Machine-learning estimates, not calculations

2H-molybdenum(IV) sulfide, Al–Y defect pair (Al_Mo–Y_Mo)
functional: surrogate HSE06
remark: shallow levels aren't counted
(3-/4-) transition level above the valence band: 1.36 eV

diamond cubic elemental silicon, Bi–Cu defect pair (Bi_Si–Cu_i)
functional: ML-predicted HSE06
complex binding energy for (Bi_Si-Cu_i)⁰ from Bi_Si⁰ + Cu_i⁰ (> 0 is attractive): 0.31 eV

hafnium dioxide (Pca21, No. 29), Mo–Ti defect pair (Mo_Hf–Ti_Hf)
functional: ML-estimated HSE06
complex binding energy for (Mo_Hf-Ti_Hf)²⁻ from Mo_Hf¹⁻ + Ti_Hf¹⁻ (> 0 is attractive): 0 eV

wurtzite beryllia, Se–vacancy defect pair (Se_O–Vac_O)
functional: ML-predicted HSE06
complex binding energy for E_F at midgap (> 0 is attractive): 0.82 eV

fluorite calcium difluoride, Cu–vacancy defect pair (Cu_Ca–Vac_F)
functional: surrogate HSE06
remark: shallow levels aren't counted
(1+/0) donor level below the conduction band: 6.41 eV

β-Si3N4 (P63/m), Sn on Si's site next to interstitial H
functional: ML-HSE06
remark: shallow levels aren't counted
(1+/1-) transition level above the valence band: 2.87 eV

2H-tungsten(IV) selenide, Be–Ti defect pair (Be_W–Ti_W)
functional: ML-predicted HSE06
complex binding energy for (Be_W-Ti_W)⁰ from Be_W⁰ + Ti_W⁰ (> 0 is attractive): 0.59 eV

Si2N2O (Cmc21), C migration by the interstitial mechanism, orthorhombic, charge +2
functional: estimated r²SCAN
migration barrier: 1.42 eV

cubic zinc telluride, Al–P defect pair (Al_Zn–P_Zn)
functional: ML-predicted HSE06
complex binding energy for (Al_Zn-P_Zn)²⁺ from Al_Zn¹⁺ + P_Zn¹⁺ (> 0 is attractive): -0.1 eV

alpha-quartz germanium oxide (P3121, No. 152), Te–Ti defect pair (Te_O–Ti_Ge)
functional: ML-estimated HSE06
complex binding energy for neutral defects (> 0 is attractive): 0.21 eV

cubic gallium(III) arsenide, In–Mo defect pair (In_Ga–Mo_Ga)
functional: surrogate HSE06
complex binding energy for neutral defects (> 0 is attractive): 0.06 eV

diamond-cubic germanium, Cr–Sb defect pair (Cr_Ge–Sb_Ge)
functional: surrogate HSE06
complex binding energy for (Cr_Ge-Sb_Ge)¹⁺ from Cr_Ge⁰ + Sb_Ge¹⁺ (> 0 is attractive): 0.2 eV

hexagonal lanthanum(III) oxide, Al–C defect pair (Al_La–C_O)
functional: estimated HSE06
remark: shallow levels aren't counted
(6+/4+) transition level above the valence band: 2.39 eV

4H-SiC (P63mc), Sn on Si's site next to interstitial H
functional: ML-HSE06
remark: shallow levels aren't counted
(1+/1-) transition level above the valence band: 1.81 eV

wurtzite aluminium nitride (P63mc, No. 186), Bi_i diffusion, q = -1
functional: estimated r²SCAN
migration barrier: 1.64 eV

zinc-blende ZnS (F-43m, No. 216), Mn–vacancy defect pair (Mn_Zn–Vac_S)
functional: ML-predicted HSE06
remark: shallow levels aren't counted
(1+/0) donor level above the valence band: 1.5 eV

low quartz (silicon dioxide), As–Nb defect pair (As_O–Nb_Si)
functional: ML-predicted HSE06
complex binding energy for (As_O-Nb_Si)⁰ from As_O¹⁻ + Nb_Si¹⁺ (> 0 is attractive): 2.67 eV

θ-aluminium oxide (C2/m, No. 12), N_i diffusion, q = +1
functional: ML-predicted HSE06
migration barrier: 1.77 eV

monoclinic zirconium oxide, vacancy–F defect pair (Vac_O–F_i)
functional: surrogate HSE06
complex binding energy for E_F at the CBM (> 0 is attractive): 0.51 eV

monoclinic gallia, Cu–Zn defect pair (Cu_Ga–Zn_Ga)
functional: ML-estimated HSE06
remark: shallow levels aren't counted
(1-/2-) double acceptor level above the valence band: 2.15 eV

NiSi (Pnma), Li migration by the vacancy mechanism, orthorhombic, on Ni's site, paired with a vacancy of Ni
functional: ML-estimated r²SCAN
migration barrier: 2.35 eV

2H-tungsten disulphide (P63/mmc, No. 194), Al–Zn defect pair (Al_W–Zn_W)
functional: ML-HSE06
complex binding energy for (Al_W-Zn_W)³⁻ from Al_W²⁻ + Zn_W¹⁻ (> 0 is attractive): -0.09 eV

rutile stannic oxide (P42/mnm, No. 136), Ge_i diffusion, q = +4
functional: ML-r²SCAN
migration barrier: 0.5 eV

C-type scandium(III) oxide, Ti–vacancy defect pair (Ti_Sc–Vac_Sc)
functional: ML-estimated HSE06
complex binding energy for (Ti_Sc-Vac_Sc)²⁻ from Ti_Sc¹⁺ + Vac_Sc³⁻ (> 0 is attractive): 1.12 eV